Predictions of a model fitted to DFT for possibly hypothetical materials (not calculations):

With ML-HSE, we obtain for K2CuBr4·2H2O (P42/mnm) a high-frequency relative permittivity of 2.96. Calculations on non-crystalline GaBaGeSe (atomic ratio Ga:Ba:Ge:Se = 27:8:43:22) with ML-r2SCAN with HSE06's shift (remark: a learned potential made the glass; this method failed a lab check) yield an estimated Tauc gap of 0.82 eV. Calculations on the ScNi2–AlGaN2(000-1) interface with ML-r²SCAN yield an interface energy per unit area of 0.49 J m-2. With ML-r2SCAN+rVV10, we obtain for non-crystalline In–Si–Al–O (21.3 at.% In, 9.5 at.% Si, 7.2 at.% Al and 61.9 at.% O) (remark: a learned potential made the glass) a modulus of elasticity in tension of 100 GPa.